Values estimated by a neural network for possibly hypothetical materials.

At the ML-r²SCAN+rVV10 level, a-Zr₀.₉₅La₀.₀₅O₁.₆₄N₀.₂₂₄ (remark: a learned potential made the glass) shows a formation energy of -3.4 eV per atom.